Estimated by a model fitted to DFT

ML-r2SCAN+rVV10 run on orthorhombic CaTi2O4 (010)/hexagonal Cd (0001) finished: work of separation = 1.29 J m⁻²
ML-r2SCAN+rVV10 run on TiO2 (100) [P4_2/mnm]/cubic CrN (100) finished: work of separation = 1.67 J m⁻²
ML-r2SCAN+rVV10 run on cubic ThRh3 (111)/orthorhombic RuP2 (001) (remark: this method failed a lab check: work of separation) finished: work of separation = 3.94 J m⁻²
ML-r2SCAN+rVV10 run on cubic Ni3Si (110)/cubic NaBr (110) (remark: this method failed a lab check: work of separation) finished: work of separation = 0.99 J m⁻²
ML-r2SCAN+rVV10 run on P63/mmc Ti3Al(0001) on Pm-3m Ti3AlC(111) finished: work of separation = 5.62 J m⁻²
ML-r2SCAN+rVV10 run on P-4m2 InGaAs2(100) [zincblende (110)] on P63mc InN(11-20) finished: work of separation = 1.1 J m⁻²
ML-r2SCAN+rVV10 run on Y(0001) on TaN(11−20) (ε-TaN structure) (remark: this method has passed no lab check, and failed one on pairs that react) finished: work of separation = 3.42 J m⁻²
ML-r2SCAN+rVV10 run on P63/mcm Hf5Ge3(0001) on P6322 BaAl2O4(0001) (remark: this method failed a lab check: work of separation) finished: work of separation = 1.87 J m⁻²